Estimated by a model fitted to DFT

| Crystal | Method | Remark | Result |
|---|---|---|---|
| film of Ru (0001) on TbHg (111) | estimated r2SCAN+rVV10 | - | work per unit area to separate the interface into two free surfaces 3.4 J/m² |
| Pm-3m TbZn(100) on Pnma TlAgTe(001) | estimated r2SCAN+rVV10 | this method failed a lab check: work of separation | work per unit area to separate the interface into two free surfaces 2.1 J/m² |
| Pm-3m ScF3(110) on Pbam Pb3O4(100) | estimated r2SCAN+rVV10 | - | work per unit area to separate the interface into two free surfaces 0.8 J/m² |
| film of Dy (10-10) on hexagonal GaN (10-10) | estimated r2SCAN+rVV10 | this method failed a lab check: work of separation | work per unit area to separate the interface into two free surfaces 3 J/m² |
| film of TiIr3 (100) on K3AuO (110) | estimated r2SCAN+rVV10 | this method failed a lab check: work of separation | work per unit area to separate the interface into two free surfaces 0.8 J/m² |
| Fm-3m Cu(111) on Cmcm Ca3VN3(010) | estimated r2SCAN+rVV10 | this method failed a lab check: work of separation | work per unit area to separate the interface into two free surfaces 1.3 J/m² |
| film of Ti3Al (0001) on Ge2ON2 (100) | estimated r2SCAN+rVV10 | this method failed a lab check: work of separation | work per unit area to separate the interface into two free surfaces 4.1 J/m² |
| P63/mmc V2AlC(10-10) on P63/mmc Re(10-10) | estimated r2SCAN+rVV10 | - | work per unit area to separate the interface into two free surfaces 3.5 J/m² |
| film of Th (100) on RuSi (100) | estimated r2SCAN+rVV10 | this method failed a lab check: work of separation | work per unit area to separate the interface into two free surfaces 3.7 J/m² |
| film of FeAl6 (111) on MgV2O6 (001) | estimated r2SCAN+rVV10 | this method failed a lab check: work of separation | work per unit area to separate the interface into two free surfaces 1.6 J/m² |
| film of Rh2P (110) on AgGaSe2 (101) | estimated r2SCAN+rVV10 | this method failed a lab check: work of separation | work per unit area to separate the interface into two free surfaces 1.3 J/m² |
| film of ZrH2 (101) on RbBr (100) | estimated r2SCAN+rVV10 | this method failed a lab check: work of separation | work per unit area to separate the interface into two free surfaces 0.3 J/m² |
| Ca (111) bonded to Zr-terminated SrZrO3 (101) | estimated r2SCAN+rVV10 | this method failed a lab check: a work of adhesion's change between two substrates | reversible work per unit area to separate the interface into two free surfaces 1.2 J/m² |
| film of Cu2S (101) on CdTe (110) | estimated r2SCAN+rVV10 | - | work per unit area to separate the interface into two free surfaces 0.4 J/m² |
| Ni (001) bonded to HfN (001) | estimated r2SCAN+rVV10 | this method has passed no lab check, and failed one on pairs that react | reversible work per unit area to separate the interface into two free surfaces 3.8 J/m² |
| film of NbAu2 (11-20) on WSi2 (101) | estimated r2SCAN+rVV10 | - | work per unit area to separate the interface into two free surfaces 3.5 J/m² |
| film of ScB12 (110) on Ni2In3 (01-11) | estimated r2SCAN+rVV10 | - | work per unit area to separate the interface into two free surfaces 2.6 J/m² |
| film of Mg (0001) on AgAlS2 (101) | estimated r2SCAN+rVV10 | this method failed a lab check: work of separation | work per unit area to separate the interface into two free surfaces 1.1 J/m² |
| CoAl (110) bonded to Mo5Si3 (101) | estimated r2SCAN+rVV10 | this method has passed no lab check, and failed one on pairs that react | reversible work per unit area to separate the interface into two free surfaces 4 J/m² |
| film of PtSi (100) on Cu3Au (100) | estimated r2SCAN+rVV10 | - | work per unit area to separate the interface into two free surfaces 3.4 J/m² |
| film of ScPd3 (100) on TiSi2 (111) [Fddd] | estimated r2SCAN+rVV10 | - | work per unit area to separate the interface into two free surfaces 3.5 J/m² |
| film of Mg3NF3 (100) on cubic CuI (110) | estimated r2SCAN+rVV10 | - | work per unit area to separate the interface into two free surfaces 0.7 J/m² |
| film of Sb2Te2Se (0001) on Ba2PbO4 (110) | estimated r2SCAN+rVV10 | - | work per unit area to separate the interface into two free surfaces 0.3 J/m² |
| film of SrSn (001) on NbB2 (10-11) | estimated r2SCAN+rVV10 | - | work per unit area to separate the interface into two free surfaces 1.4 J/m² |